Calculated results with some random noise added

wurtzite ZnO (P63mc), Ga on Zn's site next to N on O's site by approximate hybrid DFT (HSE06) -> association energy for n-type limit, E$_{F}$ = E$_{c}$ (positive = bound) 0.98 eV
alpha-quartz SiO2 (P3221), Zr on Si's site next to interstitial O by approximate hybrid DFT (HSE06) -> association energy for ($\mathrm{Zr_{Si}}$-$\mathrm{O_{i}}$)$^{×}$ formed from $\mathrm{Zr_{Si}}^{×}$ + $\mathrm{O_{i}}^{×}$ (positive = bound) 0.64 eV
HfZrO4 (Pc), Ta on Hf's site next to interstitial H, an ordered alloy by approximate hybrid DFT (HSE06) (remark: some electrons of Ta_Hf–H_i(-6) may be the host's own; Ta_Hf–H_i(-6) may not be converged; the host may rearrange around Ta_Hf–H_i(-6); Ta_Hf(-5) may not be converged) -> association energy for ($\mathrm{Ta_{Hf}}$-$\mathrm{H_{i}}$)′′′′′′ formed from $\mathrm{Ta_{Hf}}$′′′′′ + $\mathrm{H_{i}}$′ (positive = bound) -0.25 eV
4H-carborundum (#186), Mg–P defect pair ($\mathrm{Mg_{Si}}$–$\mathrm{P_{Si}}$) by approximate hybrid DFT (HSE06) -> association energy for ($\mathrm{Mg_{Si}}$-$\mathrm{P_{Si}}$)$^{×}$ formed from $\mathrm{Mg_{Si}}$′ + $\mathrm{P_{Si}}^{•}$ (positive = bound) 0.43 eV